Output of a DFT surrogate (not calculations).

Calculations on Nb3Ru3Se16Br4Cl4 [Pnma] with ML-r2SCAN+rVV10 yield an electron band mass of 5.0 m_0.
With ML-r2SCAN+U+rVV10, we obtain for KPbMnBr5 [C2/c] an electron band mass of 1.42 m_0.
Calculations on CuMoO3 [P-1] with ML-r2SCAN yield an electron band mass of 2.52 m_0.
Calculations on strontium aluminum tantalate [Fm-3m] with ML-r2SCAN, without spin-orbit coupling, over all directions yield an electron band mass of 1.04 m_0.
With ML-r2SCAN, we obtain for AgAsHfS4 [P2/m] an electron band mass of 0.42 m_0.
With ML-r2SCAN+rVV10, we obtain for K2PbSnCl6 [P21/c] an electron band mass of 0.58 m_0.
Calculations on KRbAs2Se2S10 [Pmn21] with ML-r2SCAN+rVV10 yield an electron band mass of 1.54 m_0.
With ML-r2SCAN, we obtain for Ti4CdFe3BiO15 [P1] an electron band mass of 10.1 m_0.
Calculations on Cs2HfMoO6 [P2/m] with ML-r2SCAN+rVV10 yield an electron band mass of 1.90 m_0.
Calculations on CaHf(AsO4)2 [P-3] with ML-r2SCAN yield an electron band mass of 0.63 m_0.
Calculations on BiFeScS4 [Imma] with ML-r2SCAN yield an electron band mass of 1.67 m_0.
Calculations on Sr2VWO6 [P-1] with ML-r2SCAN+U yield an electron band mass of 1.12 m_0.
With ML-r2SCAN+rVV10, we obtain for C19H16BrP [P2_1] an electron band mass of 5.5 m_0.
With ML-r2SCAN+rVV10, we obtain for C30H24CrP4O8 [P-1] an electron band mass of 13.3 m_0.
Calculations on C20H30Br2Th [Fmm2] with ML-r2SCAN+rVV10 yield an electron band mass of 20.8 m_0.
Calculations on CsGaH3 [P-1] with ML-r2SCAN yield an electron band mass of 0.77 m_0.
With ML-r2SCAN+rVV10, we obtain for Mg2HgZnSe4 [I-42m] an electron band mass of 0.162 m_0.
With ML-r2SCAN+rVV10, we obtain for La6H8Rb2O6 [P-1] an electron band mass of 1.85 m_0.
With ML-r2SCAN+rVV10, we obtain for C3H9NOSi [P2_1/c] an electron band mass of 1.31 m_0.
With ML-r2SCAN+rVV10, we obtain for C12H14BiBr5N2 [P2_1/c] an electron band mass of 2.59 m_0.
With ML-r2SCAN+rVV10, we obtain for Tl2Ge2Se5 [P2_1/c] an electron band mass of 0.68 m_0.
With ML-r2SCAN+U, we obtain for Tl3Zn2MnF9 [P-3m1] an electron band mass of 0.50 m_0.
With ML-r2SCAN+rVV10, we obtain for SrSb2O4 [Cc] an electron band mass of 1.48 m_0.
Calculations on RbTa6Cl19 [Pmma] with ML-r2SCAN+rVV10 yield an electron band mass of 7.0 m_0.